Q: What does ML-r2SCAN+rVV10 give for orthorhombic AgCuGa$_{6}$Cs$_{4}$Te$_{12}$ (space group P2$_{1}$2$_{1}$2$_{1}$, no. 19)?
A: The bulk modulus is 24 GPa.